Within ML-r2SCAN+rVV10, Pm-3m ScPt3(111) on Cmcm TiSi2(010) (remark: this method failed a lab check) is found to have a separation work of 4.15 J/m².

a film of P2/c ScNbO₄(010) on P4₂/mnm ZnSb₂O₆(100) was studied in ML-r2SCAN+rVV10 (remark: this method failed a lab check), where its separation work equals 1.21 J/m².